Estimated by a model fitted to DFT

Compound; Method; Remark; Work of separation [J/m²]
Fd-3m LiGa(111) on F-43m ZnTe(111)B; estimated r2SCAN+rVV10; this method failed a lab check: work of separation; 0.9
film of TaNi2(001) on Zr3Al3C5(0001); estimated r2SCAN+rVV10; -; 3.42
film of lithium(100) on ScAlN2(110) [wurtzite (10-10)]; estimated r2SCAN+rVV10; this method failed a lab check: work of separation; 1.44
Pt-terminated PtCoO2(0001) (delafossite type) with a potassium(110) overlayer; estimated r2SCAN+rVV10; this method has passed no lab check, and failed one on pairs that react; 1.79